Estimates, from a fitted model

Under ambient conditions, LuFe2Br7 has an ML-estimated high-frequency relative permittivity of 3.6.